## monoclinic bismuth vanadate (010) with an orthorhombic Ba2ZnBi2(010) overlayer
ML-r2SCAN+rVV10 with HSE06 band edges results
VBO (Ba2ZnBi2 relative to BiVO4): 3.1 eV

## orthorhombic barium zinc oxysulfide (110) with a cubic rubidium bromide (100) overlayer
ML-r2SCAN+rVV10 with HSE06 band edges results
VBO (RbBr relative to BaZnOS): -2.2 eV

## Cmme Pb2OClF(001) on Fm-3m Cs2PbCl6(110)
ML-r2SCAN+rVV10 with HSE06 band edges results
VBO (Pb2OClF relative to Cs2PbCl6): 1.3 eV

## orthorhombic magnesium silicon nitride (100) with a tetragonal Cs2HgO2(110) overlayer
ML-r2SCAN+rVV10 with HSE06 band edges results
VBO (Cs2HgO2 relative to MgSiN2): -0.7 eV

## rhombohedral lanthanum aluminate (01-12) with an orthorhombic RbO(001) overlayer, fit 3
ML-r2SCAN+rVV10 with HSE06 band edges results
VBO (RbO relative to LaAlO3): 2.2 eV

## hexagonal calcium monophosphide (10-10) with a monoclinic SrGa4O7(001) overlayer
ML-r2SCAN+rVV10 with HSE06 band edges results
VBO (SrGa4O7 relative to CaP): -3.5 eV

## cubic boron phosphide (110) with an orthorhombic germanium selenide (001) overlayer
ML-r2SCAN+rVV10 with HSE06 band edges results
VBO (GeSe relative to BP): 0.1 eV

## rhombohedral zinc hexafluorostannate (01-12) with a rhombohedral SrZrN2(10-14) overlayer
ML-r2SCAN+rVV10 with HSE06 band edges results
VBO (SrZrN2 relative to ZnSnF6): 5.7 eV

## R-3 MgPSe3(0001) on P63mc GaN(11-20)
ML-r2SCAN+rVV10 with HSE06 band edges results
VBO (MgPSe3 relative to GaN): -0.4 eV

## P4/nmm LaOBr(001) on Fm-3m PbS(110), fit 3
ML-r2SCAN+rVV10 with HSE06 band edges results
VBO (LaOBr relative to PbS): -3.2 eV

## F-43m AlP(110) on I41/amd CaCrO4(110)
ML-r2SCAN+rVV10 with HSE06 band edges results
VBO (AlP relative to CaCrO4): 2.7 eV

## R-3c LaAlO3(01-12) on P41212 SiO2(001)
ML-r2SCAN+rVV10 with HSE06 band edges results
VBO (LaAlO3 relative to SiO2): 2.4 eV